Provenance: each value below was estimated by a machine-learned model emulating the named method, and none was calculated or measured. Some random noise has been added.

What does ML-HSE06 give for the binding energy (drop in energy from two distant neutral defects to one neutral pair) of S occupying one N site and Ag substituting for Ga in adjacent positions in the GaN (P63mc) lattice? 3.24 eV.
The predicted pair dissociation energy (energy needed to split the neutral pair into isolated neutral defects) for Re at a site normally held by Cd with interstitial vanadium as its nearest neighbour in zinc-blende CdTe, using ML-HSE06, is 2.5 eV.
Question: For a vacancy on the Ca sublattice and Ru substituting for Ca in adjacent positions in the CaF2 lattice, what is the neutral-pair binding energy (positive when the pair is more stable than its separate neutral parts) in ML-HSE06? Answer: about 6.8 eV.
Using ML-HSE06, we find that the complex binding energy (sum of the two neutral formation energies minus that of the neutral pair) for substitutional Ni on the Ga site adjacent to one Fe atom in an interstitial position in GaAs (F-43m) is 1.2 eV.
The ML-HSE06 number for the neutral-pair binding energy (positive when the pair is more stable than its separate neutral parts) of a complex of the Bi_O substitutional defect and an extra F atom between lattice sites at nearest-neighbour separation in Sc2O3 is 2.4 eV.
The ML-HSE06 data give the neutral-state binding energy for Mg on the W sublattice and Nb on the W sublattice on neighbouring sites in bulk 2H-WSe2 as 0.6 eV.
For the nearest-neighbour configuration of H at a site normally held by O and Co occupying one Cu site in cuprite Cu2O (remark: all defects neutral), ML-HSE06 gives the defect-defect binding energy as 1.3 eV.
With exchange and correlation described by ML-HSE06, the neutral-state binding energy for interstitial Hf directly beside Cr occupying one Zr site in ZrO2 is 5.90 eV.
Note that the ML-HSE06 defect-pair binding energy for C occupying one O site and the O vacancy on neighbouring sites in TiO2 (I41/amd) (remark: all defects neutral) is 2.3 eV.
We report the ML-HSE06 pairwise binding energy for a complex of the Hf_Si substitutional defect and the Si vacancy at nearest-neighbour separation in Si2N2O (Cmc21) (remark: all defects neutral) as 3.4 eV.
For Y on the Ga sublattice adjacent to one Sb atom in place of a host O atom in β-Ga2O3, we find the ML-HSE06 pair binding energy (energy of the isolated neutral defects minus that of the neutral pair) to be -0.5 eV.
Modelling the 1NN complex of As occupying one O site with Ru at an interstitial site in BeO (P63mc) with ML-HSE06, one finds that the defect binding energy (pair and separate parts all uncharged, positive means bound) is 5.8 eV.
Applied to a single O interstitial immediately neighbouring the Co_Sn substitutional defect in rutile SnO2, ML-HSE06 gives the binding energy (energy released when two neutral defects form a neutral pair) as 0.6 eV.
For a complex of Fe substituting for Al and one P atom in place of a host O atom at nearest-neighbour separation in α-Al2O3, we find the ML-HSE06 pair binding energy (energy of the isolated neutral defects minus that of the neutral pair) to be about 1.68 eV.
Method: ML-HSE06; property: pair binding strength (energy by which the neutral pair lies below its separate neutral constituents); structure: substitutional Li on the Zn site immediately neighbouring a single vanadium interstitial in ZnS (F-43m); value: about 4.23 eV.
